Estimates, from a fitted model

For each compound: ML-estimated elastic constant C11 [GPa]; ML-estimated highest zone-center phonon frequency [cm-1]; ML-estimated thermal conductivity [W/(m K)]; ML-estimated melting point [K]; ML-estimated formation enthalpy [eV/atom]
Ba₃.₈₈Sr₀.₁₂As₂.₆ 59 172 0.73 1543 -1.24
LaCo 81 203 10 1107 -0.09
Li₃InI₆ 21.5 295 0.58 623 -1.08
Li₀.₀₆Ni₀.₉₄ 266 333 110 1600 -0.02
Ni₃.₀₄Al₀.₇₉₂Si₀.₀₈₈Ta₀.₀₈ 248 349 19 1549 -0.41
aluminum vanadate 253 1017 4.4 1476 -2.80
Al₀.₁₆In₀.₆₄Co₆.₃₂Nb₀.₈₈ 242 305 18 1464 -0.08
CaNaF3 (space group Pm-3m) 120 413 3.6 1290 -3.71
Yb4Pm2Ge4O17 228 847 3.3 2093 -3.05
CaBr0.06I0.94F 65 353 1.9 1112 -3.03
VTiFe 260 338 19 1635 -0.21
WO₂.₃F₀.₇ 344 1011 15 1384 -2.28
Tl3PS3 (space group R3m) 31.8 462 0.45 636 -0.39
CeO₆ (space group Pm-3m) 71 1149 2.9 730 -1.44
Ce₃Sn₁₃Pd₄ 123 191 12 1153 -0.61
ZrCd₂Fe₂Si₃ 233 410 3.6 1411 -0.36